Calculated results with some random noise added

With approximate HSE06, we obtain for the 1NN complex of Al at a site normally held by Zr with Al occupying one Zr site in monoclinic ZrO2 (remark: the host may rearrange around Al_Zr–Al_Zr(+1); a lower state of Al_Zr–Al_Zr(+1) may be missing) a transition level above valence band (+1/0) of 0.87 eV.